Predictions of a model fitted to DFT (not first-principles results):

We ran ML-HSE06 on BaLiCl3 [Pm-3m] and found that its high-frequency dielectric constant ε_∞ is 3.15.
When WSrRa2O6 [I4/m] is calculated with ML-HSE06, the high-frequency dielectric constant ε_∞ is 3.99.